Estimated by a model fitted to DFT

Compound & Symmetry & Case & Theory & Migration barrier [eV] \\
\hline
β-Si3N4 & #176 & Mg diffusing interstitially, q = 0 & ML-predicted r²SCAN & 0.34 \\